Within ML-HSE06, SrLaMoTcO6(100) in P21 (from the bulk band edges) is found to have an ionization potential of 4.27 eV. A neutral vacancy on the S sublattice in SrZr3CS5 in Cmc21 (S-rich) was studied in ML-r2SCAN, where its defect formation energy equals 3.15 eV. Within ML-r²SCAN+rVV10, HgMn4O4S in Pna21 (remark: without LO-TO splitting) is found to have a top optical phonon of 597 cm⁻¹. Within ML-r2SCAN, iron-hafnium-boron-phosphorus glass (55 at.% Fe, 12 at.% Hf, 16 at.% B and 17 at.% P) (remark: a learned potential made the glass) is found to have a formation energy of -0.23 eV/atom. Migration of the Nb vacancy in NbNi7As2 in I4/mmm (path: the easiest) was studied in ML-r²SCAN on a learned potential's paths, where its migration barrier equals 2.41 eV. Within ML-HSE06, Ca2HfCl2O11 in F-43m is found to have an electronic permittivity of 2.49. Within ML-r²SCAN+rVV10 with HSE06 band edges, Nb at the Nd position in TlNdS2 in R-3m (in the growth that favours it most) (remark: further charges may be stable) is found to have a formation energy with Fermi level in mid gap of 1.13 eV. Within ML-r2SCAN, Nb6MnRu in I4/mmm is found to have a bulk modulus of 178 GPa. ZrGeSb4S7O7 in C2 was studied in ML-r²SCAN+rVV10, where its mean electron mass equals 0.90 electron masses. Within ML-HSE06, Re3Mn2OsB9 in R3m is found to have a predicted band gap of 0.00 eV. Within ML-r2SCAN, CaFe4P4 in I41/acd is found to have a predicted band gap of 0.00 eV. Within ML-DD-RSH-CAM, W at the Ta position in Sr4Ta2O9 in P63/m (remark: further charges may be stable) is found to have a transition level above valence band (+1/0) of 5.23 eV.